* CsIn [P2<sub>1</sub>/c]: ML-r²SCAN estimated min. direct gap 0.6 eV
* amorphous Si<sub>16.7</sub>La<sub>12.1</sub>Ge<sub>6.2</sub>Al<sub>3.9</sub>O<sub>43.3</sub>N<sub>17.7</sub>: ML-r2SCAN with HSE06's shift (remark: a learned potential made the glass; this method failed a lab check) refractive index at 633 nm 1.90
* SrTeSe<sub>2</sub> [Pm], nitrogen on the selenium site, under the most favorable growth conditions for the defect: ML-r2SCAN+rVV10 with HSE06 band edges (remark: further charges may be stable) defect formation energy at the valence band maximum (q = 0) 3.8 eV
* Na4Cr3SbS4 [Cmcm]: ML-r²SCAN density of states at the Fermi level 0.17 per eV per atom
* Pd<sub>6</sub>AuTi [C2/m]: ML-r²SCAN longitudinal speed of sound 4.6 km s⁻¹
* Ca<sub>2</sub>Ta<sub>6</sub>Ga<sub>7</sub>Cu<sub>2</sub>Pt [P3m1]: ML-r²SCAN interband part of Im ε(ω) at a photon energy of 0.5 eV 44
* Ti<sub>3</sub>TaV<sub>8</sub> [R3m]: ML-r²SCAN minimum plasma frequency 2.5 eV
* HfZr<sub>2</sub>O<sub>6</sub> [C2/c]: ML-r²SCAN α<sub>e</sub> 3.5